Values estimated by a neural network for materials that may not exist.

## ordered Hf0.5Zr0.5C (space group P4/mmm), (110) face
an ML model of the study of adsorption in HSE06 (starting from r2SCAN's structures) results
chlorine adsorption energy calculated with the HSE06 hybrid functional: -1.0 eV